Estimated by a model fitted to DFT

P4/mmm CuAu(110) on Pm-3m NbRh3(100) was studied in surrogate r2SCAN+rVV10, where its interfacial work of separation equals 3.77 J/m².

a film of Ra(110) on ThN(100) was studied in surrogate r2SCAN+rVV10, where its interfacial work of separation equals 0.71 J/m².

Within surrogate r2SCAN+rVV10, a film of CoAl(110) on CaIn$_{2}$P$_{2}$(0001) (remark: this method failed a lab check: work of separation) is found to have an interfacial work of separation of 2.3 J/m².

a film of Mg(0001) on CaZnF$_{4}$(101) was studied in surrogate r2SCAN+rVV10 (remark: this method failed a lab check: work of separation), where its interfacial work of separation equals 1.5 J/m².

Within surrogate r2SCAN+rVV10, Pnnm CuSe2(001) on I-42d CuAlS2(101) (remark: this method failed a lab check: work of separation) is found to have an interfacial work of separation of 0.63 J/m².

a film of YPtSb(100) on Ca$_{4}$P$_{2}$O(001) was studied in surrogate r2SCAN+rVV10, where its interfacial work of separation equals 1.74 J/m².

Pnma Pt3Ge2(001) on R-3m KLaS2(0001) was studied in surrogate r2SCAN+rVV10 (remark: this method failed a lab check: work of separation), where its interfacial work of separation equals 0.62 J/m².

Within surrogate r2SCAN+rVV10, a film of PtTe$_{2}$(0001) on NaHoS$_{2}$(0001) (remark: this method failed a lab check: work of separation) is found to have an interfacial work of separation of 0.32 J/m².

Within surrogate r2SCAN+rVV10, Pm-3n Cr3Si(100) on Fm-3m ZrN(100) is found to have an interfacial work of separation of 3.7 J/m².

Within surrogate r2SCAN+rVV10, Al(001) on Y2Si2O7(111) (thortveitite structure) (remark: this method failed a lab check: a work of adhesion's change between two substrates) is found to have an interfacial work of separation of 0.9 J/m².

Within surrogate r2SCAN+rVV10, Co(0001) on GaN(11−20) (wurtzite structure) (remark: this method failed its lab check) is found to have an interfacial work of separation of 2.4 J/m².

Within surrogate r2SCAN+rVV10, a film of TbHg(100) on Ta$_{5}$N$_{6}$(0001) is found to have an interfacial work of separation of 3.32 J/m².

a film of TlCl(110) on MgF$_{2}$(110) was studied in surrogate r2SCAN+rVV10, where its interfacial work of separation equals 0.49 J/m².

a film of CuAu$_{3}$(111) on SrZnO$_{2}$(100) was studied in surrogate r2SCAN+rVV10 (remark: this method failed a lab check: work of separation), where its interfacial work of separation equals 0.84 J/m².

Within surrogate r2SCAN+rVV10, a film of Ti$_{3}$O(0001) on SrAg$_{5}$(0001) is found to have an interfacial work of separation of 3.09 J/m².

Within surrogate r2SCAN+rVV10, I41/amd MoB(001) on P4/nmm AcOBr(001) (remark: this method failed a lab check: work of separation) is found to have an interfacial work of separation of 0.56 J/m².

a film of Fe$_{3}$Al$_{2}$Si$_{4}$(010) on Ge(111) was studied in surrogate r2SCAN+rVV10 (remark: this method failed a lab check: work of separation), where its interfacial work of separation equals 2.14 J/m².

a film of LaCuO$_{3}$(11$\bar{2}$0) on Ta(110) was studied in surrogate r2SCAN+rVV10, where its interfacial work of separation equals 5.9 J/m².

Within surrogate r2SCAN+rVV10, a film of GaSb(110) on NaRhO$_{2}$(10$\bar{1}$4) is found to have an interfacial work of separation of 1.23 J/m².

a film of Si(110) on NaBr(100) was studied in surrogate r2SCAN+rVV10, where its interfacial work of separation equals 0.23 J/m².

Within surrogate r2SCAN+rVV10, Pm-3m VIr3(100) on P4/nmm ZrS(001) is found to have an interfacial work of separation of 2.69 J/m².

Within surrogate r2SCAN+rVV10, a film of NdTe(100) on Th(100) is found to have an interfacial work of separation of 1.37 J/m².

a film of HoS(100) on hexagonal Si$_{3}$N$_{4}$(10$\bar{1}$0) was studied in surrogate r2SCAN+rVV10 (remark: this method failed a lab check: work of separation), where its interfacial work of separation equals 2.08 J/m².

a film of SiTe$_{2}$(01$\bar{1}$1) on TiRu(100) was studied in surrogate r2SCAN+rVV10, where its interfacial work of separation equals 3.75 J/m².